These calculated values have been blurred a little, so none is exact

| formula | space group | case | functional | remark | result |
|---|---|---|---|---|---|
| θ-Al2O3 | - | Mg interstitial migration, 2+ charge state | approximate HSE06 hybrid DFT | - | migration barrier Em in the [0 1 0] direction 0.02 eV |
| HfO2 | P21/c | Ta migration by the interstitial mechanism, monoclinic, charge +5 | approximate r2SCAN meta-GGA | - | migration barrier Em in the [1 0 1] direction 3.04 eV |
| 4H-SiC | P63mc | S-C pair (S(C)–C(Si)) | approximate HSE06 hybrid DFT | C_Si–S_C can rearrange into a lower defect | charge-state transition level (1+/0) referenced to the VBM 2.4 eV |